compound & symmetry & theory & result \\
\hline
Sr3La3VFe2O12 & R32 & ML-r2SCAN+U and HSE06 & high-frequency dielectric constant ε$_{∞}$ 4.57 \\
tetragonal Y$_{2}$Mn$_{2}$O$_{5}$ & P$\bar{4}$m2, no. 115 & ML-HSE06 & high-frequency dielectric constant ε$_{∞}$ 4.03 \\
monoclinic Cs$_{2}$CuCdInS$_{4}$ & Cc, no. 9 & ML-HSE06 & high-frequency dielectric constant ε$_{∞}$ 4.42 \\
Rb2NaNbS4 & Fddd & ML-HSE06 & high-frequency dielectric constant ε$_{∞}$ 3.45 \\
monoclinic Sr$_{2}$Sb$_{2}$O$_{2}$Se$_{3}$ & C2/m, no. 12 & ML-r2SCAN & high-frequency dielectric constant ε$_{∞}$ 10.4 \\
La3Al3Sn3B3S12O4 & Pnma & ML-HSE06 & high-frequency dielectric constant ε$_{∞}$ 5.63 \\
cubic CeFeF$_{6}$ & Fm$\bar{3}$m, no. 225 & ML-HSE06 & high-frequency dielectric constant ε$_{∞}$ 2.18 \\
orthorhombic Sr$_{5}$CaAl$_{2}$O$_{8}$F$_{2}$ & Fmm2, no. 42 & ML-HSE06 & high-frequency dielectric constant ε$_{∞}$ 3.06 \\
tetragonal Ca$_{2}$SeTe & P4/nmm, no. 129 & ML-HSE06 & high-frequency dielectric constant ε$_{∞}$ 5.49 \\
cubic Sr$_{3}$GeO$_{5}$ & P$\bar{4}$3m, no. 215 & ML-HSE06 & high-frequency dielectric constant ε$_{∞}$ 3.03 \\
monoclinic LiAlB$_{4}$C$_{4}$ & P2$_{1}$/c, no. 14 & ML-r2SCAN & ion-clamped dielectric constant (r²SCAN) 7.77 \\
Ba2ZnAs2 & P-31m & ML-r2SCAN and r2SCAN+rVV10 & high-frequency dielectric constant ε$_{∞}$ 8.9 \\
tetragonal Ti$_{8}$IrTaO$_{20}$ & I$\bar{4}$, no. 82 & ML-HSE06 & high-frequency dielectric constant ε$_{∞}$ 6.17 \\
orthorhombic GaTa$_{3}$O$_{9}$ & Pmc2$_{1}$, no. 26 & ML-r2SCAN & ion-clamped dielectric constant (r²SCAN) 4.79 \\
triclinic CaSr$_{8}$Zn$_{3}$Te$_{12}$ & P1, no. 1 & ML-r2SCAN & ion-clamped dielectric constant (r²SCAN) 5.89 \\
monoclinic SrAs$_{2}$O$_{4}$ & C2/m, no. 12 & ML-HSE06 & high-frequency dielectric constant ε$_{∞}$ 3.29 \\